{"formula": "Cd2ScAsSe2", "sg": "Pnnm", "xc": "ML-HSE", "estimated band gap E_g [eV]": 1.53}
{"formula": "Rb3SbO4", "sg": "P2/c", "xc": "ML-HSE", "estimated band gap E_g [eV]": 3.50}
{"formula": "Zr3ScFe34", "sg": "P63/mmc", "xc": "ML-HSE", "estimated band gap E_g [eV]": 0.00}
{"formula": "NbV2CrTe15Pd2", "sg": "P21/m", "xc": "ML-HSE", "estimated band gap E_g [eV]": 0.00}
{"formula": "Dy2OSeF2", "sg": "Pmc2_1", "xc": "ML-PBE0", "remark": "4f levels left out", "estimated band gap E_g [eV]": 4.79}
{"formula": "Li4Mo3VO8 (lithium molybdenum vanadium oxide)", "sg": "P2/m", "xc": "ML-HSE", "estimated band gap E_g [eV]": 1.93}
{"formula": "Ag4MgNp3O12 (silver magnesium neptunium oxide)", "sg": "Im-3m", "xc": "ML-HSE", "estimated band gap E_g [eV]": 2.70}
{"formula": "Sr2MgAs2 (strontium magnesium arsenide)", "sg": "Ibam", "xc": "ML-G0W0 with spin-orbit coupling", "estimated band gap E_g [eV]": 2.04}
{"formula": "BaYAgS3", "sg": "C2/m", "xc": "ML-HSE", "estimated band gap E_g [eV]": 1.67}
{"formula": "La7BiO12", "sg": "R-3", "xc": "ML-evGW0", "estimated band gap E_g [eV]": 4.81}
{"formula": "Na4Y3Si3O12Cl", "sg": "P-43n", "xc": "ML-HSE", "estimated band gap E_g [eV]": 6.23}
{"formula": "Na2LiGaF6 (sodium lithium gallium fluoride)", "sg": "P2_1/c", "xc": "ML-HSE", "estimated band gap E_g [eV]": 9.14}
{"formula": "C14H16", "sg": "P-1", "xc": "ML-GW (G₀W₀@r2SCAN)", "estimated band gap E_g [eV]": 5.92}
{"formula": "MgAg2GeTe4", "sg": "I-42m", "xc": "ML-HSE", "estimated band gap E_g [eV]": 0.82}
{"formula": "RaNH", "sg": "I4mm", "xc": "ML-HSE", "estimated band gap E_g [eV]": 1.94}
{"formula": "ZnGeSb2", "sg": "I-42d", "xc": "ML-DD-r2SCANH with spin-orbit coupling", "estimated band gap E_g [eV]": 0.46}